Machine-learning estimates, not calculations

We ran ML-HSE06 on the Cl_C-N_Si pair in 4H-SiC in P63mc and found that its binding energy for Cl_C(0) + N_Si(-1) → Cl_C–N_Si(-1) is 3.07 eV.

When indium in place of one aluminum atom next to an extra, interstitial carbon atom in α-Al2O3 is calculated with surrogate HSE06, the stabilization energy of the pair in In_Al(0) + C_i(+4) → In_Al–C_i(+4) is 0.06 eV.

We ran estimated HSE06 on Sr on the Hf site beside a B atom occupying a Hf site in baddeleyite-type HfO2 and found that its charge-neutral pair binding energy is 2 eV.

We ran ML-estimated HSE06 on a nearest-neighbor pair of molybdenum at a zirconium site and carbon on the oxygen site in baddeleyite (ZrO2) and found that its binding energy (positive if they attract) (C_O(+6) + Mo_Zr(+2) → C_O–Mo_Zr(+8)) is -2.14 eV.